Machine-learning estimates, not calculations

Task: estimate the estimated r2SCAN+rVV10 result for K2S(110) [Fm-3m] on a HfO2(100) [Pca2_1] substrate.
Answer: ideal work of separation (W_sep) 0.88 J m-2